# Values estimated by a neural network for known or invented materials (not simulated directly)

ML-HSE06 hybrid DFT predicts that tantalum-site tungsten in lithium tantalum niobium oxide (Li8TaNb7O24) [#146] (remark: further charges may be stable) has a (0/−1) level relative to the valence band maximum of 4.33 eV.